Estimates, from a fitted model

Columns: ML-estimated Debye temperature θ_D [kelvin]; ML-estimated highest optical phonon frequency [cm⁻¹]; ML-estimated atomic volume [Å³]
tetragonal As1 Au1 Ti1 (space group I41md) 256 287 17.05
Ge1 Zr1 416 265 18.64
Eu1 Ru1 Si1 244 348 20.8
Co1.21Fe0.79CrGa 414 260 12.06
As2 Fe2 Tc1 353 320 13.70
Ca1 Fe5 Rh1 355 314 14.63
Cd1 P1 Si1 319 463 21.1
Zr5Ge2.3Ru0.7 311 277 19.44
O8 P1 Ta4 395 872 12.62
La3Co4In13 236 207 22.0
Co0.5Fe1.5CrGa 409 272 12.11
Bi2 S1 156 205 29.2
Cu1 Ni1 Pt6 278 224 14.21
Pb1 Te3 Ti1 152 247 29.6
V0.89Nb0.11 355 296 14.30
Mo1 Pt1 Te1 W1 Zr1 238 274 18.97
Cd2 Ge1 231 144 22.7
O4 Sr2 W1 411 680 14.07
Ce1 Pt2 223 208 19.33
Nb6 Rb2 S6 264 403 21.9
BaTl2In2 148 130 30.2
Ru1 S1 413 403 14.75
DyTlIr4 (space group F-43m) 219 234 17.31
orthorhombic Li1 N1 O2 (space group Imm2) 363 1371 11.02
Ba0.08Sr3.92Rh3O10 369 669 13.20
Mn6 Si6 Zn1 646 472 12.25
As9 Cs2 In3 Zn8 229 242 24.0
Ga3Bi4Pt3 166 203 22.5
monoclinic Na1 Sb2 (space group C2/m) 176 187 30.8
hexagonal Cu4 Ga1 La1 (space group P6/mmm) 279 243 16.23
tetragonal NaAl0.98Ga0.02Si (space group P4/nmm) 376 398 21.2
La3Ni1.6Co0.4C2N2.9 325 1242 15.36